Machine-learning estimates, not calculations

[ML-estimated HSE06] bixbyite In2O3, N–B complex (NO–BIn) (remark: shallow levels aren't counted): (2+/+) double donor level above the valence band = 2.04 eV
[ML-estimated HSE06] ZrSiO4 [No. 141], vacancy–La complex (VSi–LaZr) (remark: shallow levels aren't counted): (2−/4−) transition level above the valence band = 3.42 eV